Mg2TaPt4Ge3 [P-4m2, No. 115] / ML-DFT (r2SCAN) / interband ε2 (5 eV): 8.8
ordered YPd2Ge0.5Si1.5 [P-4m2, No. 115] / ML-DFT (r2SCAN) / interband ε2 (5 eV): 7.59
TcCuAl2 [Fm-3m, No. 225] / ML-DFT (r2SCAN) / interband ε2 (5 eV): 9.3
Cu2SrTe4 [Imma, No. 74] / ML-DFT (r2SCAN) / interband ε2 (5 eV): 7.28